| Formula | Space group | Theory | Remark | Result |
|---|---|---|---|---|
| amorphous Al2O3–crystalline AgPt interface, with 4.5 interfacial O atoms per nm² | - | ML-r2SCAN meta-GGA | a learned potential made the glass; this method failed a lab check | metal gate effective work function 6.2 eV |
| La3Ge4 | Im-3m | ML-r2SCAN meta-GGA | - | estimated band gap 0.0 eV |
| interface of InxGa1−xAs (x = 0.0625) with AlAs1−xPx (x = 0.25) grown on GaAs(001) | - | ML-HSE06+SOC | this method failed a lab check | CBO (AlAs0.75P0.25 relative to In0.0625Ga0.9375As) 0.1 eV |
| Pd6SiGa | Cmmm | ML-r2SCAN meta-GGA | - | unscreened plasma frequency 4.4 eV |
| CaBaO2 (114) surface | I41/amd | ML-r2SCAN meta-GGA | - | surface energy σ 0.5 J/m^2 |
| amorphous Si–Sb–S (17 at.% Si, 5 at.% Sb and 78 at.% S) | - | ML-r²SCAN+D3 | a learned potential made the glass | per-atom formation energy -0.3 eV per atom |
| MgPr2O4 | C2/m | ML-r2SCAN meta-GGA | - | electronic dielectric permittivity εel (r2SCAN meta-GGA) 4.0 |
| Zn solute in hcp Co at 600 K | - | ML-r2SCAN meta-GGA | - | Gibbs free energy of grain boundary segregation -0.1 eV |